Surrogate-model predictions

At the ML-DFT-HSE06 level, the K_Hf-Sn_Hf associate in baddeleyite-type hafnium(IV) oxide shows a binding energy E_b (positive if bound) for neutral defects of 0.58 eV.
According to estimated DFT-r2SCAN, migration of the Fe_Si–V_Si pair in 4H-carborundum (2- charge state) has a migration barrier of 3.6 eV.
At the estimated DFT-HSE06 level, the F_Sb-W_Ga associate in zinc-blende gallium(III) antimonide in F-43m, No. 216 shows a binding energy E_b (positive if bound) for F_Sb′ + W_Ga^× -> (F_Sb–W_Ga)′ of 1.17 eV.
At the ML-predicted DFT-HSE06 level, the Na_Zr-W_Zr associate in monoclinic zirconium(IV) oxide (remark: shallow levels aren't counted) shows a (2-/3-) defect level above the top of the valence band of 4.22 eV.
At the ML-estimated DFT-HSE06 level, the As_O-B_Ge associate in rutile germanium(IV) oxide (remark: shallow levels aren't counted) shows a (-/2-) defect level above the top of the valence band of 3.06 eV.
At the surrogate DFT-HSE06 level, the Ge_B-Cr_i associate in cubic boron monoarsenide shows a binding energy E_b (positive if bound) for n-type limit, E_F = E_c of 0.13 eV.
According to ML-predicted DFT-HSE06, the Fe_Ga-Ge_In associate in InGaZnO4 (indium gallium zinc oxide) in P2/m, No. 10 (an ordered alloy) (remark: shallow levels aren't counted) has a (2+/+) defect level above the top of the valence band of 0.07 eV.
According to ML-DFT-HSE06, Sn on Mo's site next to Zr on Mo's site in 2H-MoS2 in P63/mmc has a binding energy E_b (positive if bound) for Sn_Mo′ + Zr_Mo′′ -> (Sn_Mo–Zr_Mo)′′′ of -0.69 eV.